About these data: all values are estimated by a machine-learned model of the named method and are neither calculated nor measured. Some random noise has been added.

Here the work of separation for ruthenium diboride-type RuB2(110) covered first with F at a dose of 2.3e14 cm^-2 and then with Sb(0001) (remark: not checked against measurements) is given by ML-r2SCAN as about 0.7 J/m2.
Within ML-HSE06, the neutral-pair binding energy for the W interstitial with an interstitial Ta atom as its nearest neighbour in InP comes to 2.55 eV.
For the binding energy (cost of moving the two defects far apart, all species neutral) of the C_i defect as a nearest neighbour of Be substituting for In in InP (F-43m), ML-HSE06 yields 1.7 eV.
The ML-r2SCAN+rVV10 value of the interfacial work of separation for Cr(110) on antifluorite-type Na2O(111) with 7.7 N atoms per square nanometre where the two meet (remark: this method failed a lab check: a work of adhesion's change between two substrates) is 0.3 J/m2.
System: a defect pair in θ-Al2O3 with Sc at a site normally held by Al next to substitutional Mg on the Al site; functional: ML-HSE06; neutral-pair binding energy: 0.77 eV.
What does ML-HSE06 give for the binding energy (energy released when two neutral defects form a neutral pair) of SiGe (F-43m) containing Co substituting for Si and substitutional O on the Si site as nearest neighbours? 1.2 eV.
Entry for an interstitial Li atom added to a cluster of two Se substituted next to a vacancy in Si (Fd-3m) (remark: all defects neutral): ML-HSE06 stepwise interstitial binding energy = 1.5 eV.
Modelling an interstitial Zn atom in the interfacial region of Hf5Ge3/Si(111) (remark: an idealized interface) with ML-r2SCAN, one finds that the segregation energy per atom (most stable interface position minus a position inside the semiconductor) is -2.4 eV.
Property: binding energy; system: interstitial Mn adjacent to substitutional Al on the Cd site in zinc-blende CdTe (remark: all defects neutral); ML-HSE06 value: 1.1 eV.
In the case of the TiAl(101)/TaN-ended ε-Fe2N-type Ta2N(11-21) junction incorporating S at a coverage of 0.38 ML (remark: not checked against measurements), the separation energy per unit area (after relaxation, impurity kept on the side that minimizes the energy) from ML-r2SCAN is 1.2 J/m2.
